Calculated results with some random noise added

tetragonal O3SrTi [I4/mcm, #140], migration of the ruthenium interstitial, 4+ charge state, unpaired electrons: 2
functional: approximate HSE06
remark: The search reached its limit of time before it had tried every likely hop, so a lower path is likelier than usual; The test that the top is a first-order saddle didn't settle
3D migration energy barrier E_m: 0.45 eV

SiC [F-43m], Ag migration by the interstitial mechanism, 3C, charge +1
functional: approximate r2SCAN
3D migration energy barrier E_m: 0.63 eV

rock-salt MgO [Fm-3m, #225], vacancy-mediated sulfur diffusion on the oxygen sublattice, neutral charge state
functional: approximate r2SCAN
3D migration energy barrier E_m: 5.49 eV

rhombohedral FOY [R-3m, #166], vacancy-mediated magnesium diffusion on the yttrium sublattice, 4- charge state
functional: approximate r2SCAN
remark: 1 of the search's elastic bands or relaxations gave no result, which could hide a lower path; The guest and the vacancy have formal charges of one sign, so they may repel, and be kept together only by the definition
barrier to migration along the (0 0 1) plane: 2.45 eV